| formula | space group | theory | cohesive energy [eV/atom] |
|---|---|---|---|
| Cs₃As₇ | #63 | ML-r2SCAN+rVV10 | 2.85 |
| MgCu₂Zn₆ | #12 | ML-r2SCAN | 2.07 |
| Mg3Se2S | P3m1 | ML-r2SCAN+rVV10 | 3.85 |
| Y2Pd3AgAl4 | P-4m2 | ML-r2SCAN | 4.54 |
| Ti6MnCr5Sn12Pd21 | Immm | ML-r2SCAN | 4.35 |
| CuNiBe2S4 | I-42m | ML-r2SCAN | 4.24 |
| SrMnCo₂ | #123 | ML-r2SCAN | 3.35 |
| ScPdCo2Rh4 | Amm2 | ML-r2SCAN | 5.15 |